Surrogate-model predictions

{"formula": "copper(111) on an yttrium monosilicide (111) substrate", "xc": "ML-estimated r2SCAN+rVV10", "remark": "this method has passed no lab check, and failed one on pairs that react", "interfacial cleavage energy [J/m²]": 2.42}
{"formula": "tungsten diboride (0001) [P63/mmc]/Ba3As2O8(0001) [R-3m] stack", "xc": "ML-estimated r2SCAN+rVV10", "remark": "this method failed a lab check: work of separation", "work of separation (WoS) [J/m²]": 0.5}
{"formula": "cobalt aluminide (110) [Pm-3m]/palladium(111) [Fm-3m] stack", "xc": "ML-estimated r2SCAN+rVV10", "work of separation (WoS) [J/m²]": 4.3}
{"formula": "divanadium carbide (110) [Pbcn]/iron rhodium (110) [Pm-3m] stack", "xc": "ML-estimated r2SCAN+rVV10", "work of separation (WoS) [J/m²]": 4.02}
{"formula": "silver(100) [Fm-3m]/sodium chloride (110) [Fm-3m] stack", "xc": "ML-estimated r2SCAN+rVV10", "remark": "this method failed a lab check: work of separation", "work of separation (WoS) [J/m²]": 0.48}
{"formula": "Pm-3m TbHg(100) on F-43m GaSb(110)", "xc": "ML-estimated r2SCAN+rVV10", "remark": "this method failed a lab check: work of separation", "work of separation (WoS) [J/m²]": 2.16}
{"formula": "titanium monoboride (001) [Pnma]/zirconium disilicide (021) [Cmcm] stack", "xc": "ML-estimated r2SCAN+rVV10", "work of separation (WoS) [J/m²]": 3.34}
{"formula": "dysprosium dihydride (111) [Fm-3m]/SrZn2P2(0001) [P-3m1] stack", "xc": "ML-estimated r2SCAN+rVV10", "remark": "this method failed a lab check: work of separation", "work of separation (WoS) [J/m²]": 1.27}
{"formula": "beryllium sulfide (110) [F-43m]/lithium selenide (110) [Fm-3m] stack", "xc": "ML-estimated r2SCAN+rVV10", "work of separation (WoS) [J/m²]": 0.37}
{"formula": "F-43m LiAlSi(110) on F-43m GaSb(110)", "xc": "ML-estimated r2SCAN+rVV10", "work of separation (WoS) [J/m²]": 1.6}
{"formula": "LaPb3(100) [Pm-3m]/ruthenium(10-11) [P63/mmc] stack", "xc": "ML-estimated r2SCAN+rVV10", "work of separation (WoS) [J/m²]": 3.03}
{"formula": "beryllium(0001) on a tantalum disilicide (10−11) substrate", "xc": "ML-estimated r2SCAN+rVV10", "remark": "this method has passed no lab check, and failed one on pairs that react", "interfacial cleavage energy [J/m²]": 3.06}
{"formula": "YCuO2(10-10) [P63/mmc]/iron diselenide (010) [Pnnm] stack", "xc": "ML-estimated r2SCAN+rVV10", "work of separation (WoS) [J/m²]": 0.58}
{"formula": "magnesium germanium phosphide (001) [I-42d]/aluminum phosphide (100) [F-43m] stack", "xc": "ML-estimated r2SCAN+rVV10", "work of separation (WoS) [J/m²]": 2.79}
{"formula": "nickel subsulfide (10-11) [R32]/calcium stannate (010) [Pnma] stack", "xc": "ML-estimated r2SCAN+rVV10", "remark": "this method failed a lab check: work of separation", "work of separation (WoS) [J/m²]": 1.42}
{"formula": "yttrium oxyfluoride (0001) [R-3m]/mercuric fluoride (100) [Fm-3m] stack", "xc": "ML-estimated r2SCAN+rVV10", "work of separation (WoS) [J/m²]": 1.01}
{"formula": "Pnma Co2Si(100) on Pm-3m YAg(100)", "xc": "ML-estimated r2SCAN+rVV10", "work of separation (WoS) [J/m²]": 4.37}
{"formula": "Pt3Si(11-1) [C2/m]/thorium oxytelluride (001) [P4/nmm] stack", "xc": "ML-estimated r2SCAN+rVV10", "remark": "this method failed a lab check: work of separation", "work of separation (WoS) [J/m²]": 1.15}
{"formula": "lanthanum(0001) [P63/mmc]/silicon(110) [Fd-3m] stack", "xc": "ML-estimated r2SCAN+rVV10", "remark": "this method failed a lab check: work of separation", "work of separation (WoS) [J/m²]": 2.93}
{"formula": "FeAl3Si2(110) [Pbcn]/thallium bismuth telluride (01-12) [R-3m] stack", "xc": "ML-estimated r2SCAN+rVV10", "remark": "this method failed a lab check: work of separation", "work of separation (WoS) [J/m²]": 0.98}
{"formula": "iridium monosilicide (011) [Pnma]/TmAu(100) [Pm-3m] stack", "xc": "ML-estimated r2SCAN+rVV10", "work of separation (WoS) [J/m²]": 3.66}
{"formula": "calcium fluoride (111) [Fm-3m]/MgPSe3(0001) [R-3] stack", "xc": "ML-estimated r2SCAN+rVV10", "work of separation (WoS) [J/m²]": 0.32}
{"formula": "strontium(111) on a B-terminated magnesium diboride (0001) substrate", "xc": "ML-estimated r2SCAN+rVV10", "remark": "this method has passed no lab check, and failed one on pairs that react", "interfacial cleavage energy [J/m²]": 3.09}
{"formula": "Ti2GaC(0001) [P63/mmc]/tantalum arsenide (101) [I41md] stack", "xc": "ML-estimated r2SCAN+rVV10", "work of separation (WoS) [J/m²]": 3.98}